All results below come from a machine-learned surrogate that estimates what the named method would give; none is a calculation or measurement. Some random noise has been added.

Estimated bulk-to-interface transfer energy (dopant energy at the best interface site minus that in the semiconductor) for a substitutional Zn atom at the interface that Si(111) forms with Rh (fcc) (remark: an idealized interface) (ML-predicted r2SCAN): -1.9 eV.
Checked the ML-predicted r2SCAN work of separation after relaxation for the Fe(110)/Al-ended LiAlO2(101) (γ-LiAlO2 structure) stack with 8.4 atoms of Cl per square nanometre between the layers (remark: not checked against measurements) and got about 0.1 J/m².
The table lists the ML-predicted HSE06 pair binding energy (energy of the isolated neutral defects minus that of the neutral pair) for the 1NN complex of substitutional S on the As site with one Hf atom in an interstitial position in GaAs (F-43m) as 0.1 eV.
The ML-predicted HSE06 result for the binding energy (energy released when two neutral defects form a neutral pair) of the nearest-neighbour pair of one La atom in place of a host Si atom and a single Co atom replacing Si in Si is 2.2 eV.
For reference, the ML-predicted HSE06 sequential binding energy (energy with which the preformed neutral cluster holds one further neutral interstitial) for a single Na interstitial held at a monovacancy with one Te substituted in its first shell in Si is about 2.0 eV.
